Machine-learning estimates, not calculations

We ran ML-predicted r2SCAN+rVV10 on P4/nmm Bi2OS2(001) on top of P4_2/mnm germanium dioxide (100) and found that its work of separation is 0.42 J m⁻².
We ran ML-predicted r2SCAN+rVV10 on Pm-3m LuPd(100) on top of P6_3/mmc manganese bismuth (10-10) and found that its work of separation is 1.94 J m⁻².
We ran ML-predicted r2SCAN+rVV10 on Pnma distrontium germanide (001) on top of R-3m sodium yttrium sulfide (10-14) and found that its work of separation is 0.83 J m⁻².
We ran ML-predicted r2SCAN+rVV10 on Pnma palladium monogermanide (011) on top of Pm-3m TmAu(100) and found that its work of separation is 3.05 J m⁻².
We ran ML-predicted r2SCAN+rVV10 on Fm-3m gadolinium antimonide (100) on top of I4_1/amd tin(101) and found that its work of separation is 1.06 J m⁻².
We ran ML-predicted r2SCAN+rVV10 on Ru(0001) on WB(110) (α-MoB structure) (remark: this method has passed no lab check, and failed one on pairs that react) and found that its work of separation is 4.72 J m⁻².
We ran ML-predicted r2SCAN+rVV10 on Fm-3m Be2C(111) on P63/mmc LiO(0001) and found that its work of separation is 3.05 J m⁻².
We ran ML-predicted r2SCAN+rVV10 on Pnma Ir2Si(001) on top of P-3m1 Rb2PtC2(10-10) (remark: this method failed a lab check: work of separation) and found that its work of separation is 0.68 J m⁻².
When I4/mcm titanium diantimonide (110) on top of C2/c niobium pentoxide (100) is calculated with ML-predicted r2SCAN+rVV10 (remark: this method failed a lab check: work of separation), the work of separation is 1.07 J m⁻².
When Cmcm tin selenide (010) on top of Pm-3m barium stannate (100) is calculated with ML-predicted r2SCAN+rVV10, the work of separation is 1.16 J m⁻².
When Pnma Ir2Si(001) on top of Pm-3m potassium magnesium fluoride (100) is calculated with ML-predicted r2SCAN+rVV10 (remark: this method failed a lab check: work of separation), the work of separation is 0.57 J m⁻².
When the aluminum fluoride (10−10)/tungsten(110) interface is calculated with ML-predicted r2SCAN+rVV10 (remark: this method failed a lab check: a work of adhesion's change between two substrates), the work of separation is 0.91 J m⁻².
We ran ML-predicted r2SCAN+rVV10 on R-3m arsenic(0001) on top of P2_1/c Co2Al9(101) and found that its work of separation is 1.44 J m⁻².
When Fd-3m LaNi2(100) on top of P6_3mc aluminum nitride (10-10) is calculated with ML-predicted r2SCAN+rVV10 (remark: this method failed a lab check: work of separation), the work of separation is 2.41 J m⁻².
When Pm-3m LuMg(111) on top of P-3m1 tantalum hemicarbide (0001) is calculated with ML-predicted r2SCAN+rVV10, the work of separation is 3.15 J m⁻².
When Pm-3m FeNi3(110) on Pnma LaLuO3(100) is calculated with ML-predicted r2SCAN+rVV10 (remark: this method failed a lab check: work of separation), the work of separation is 2.18 J m⁻².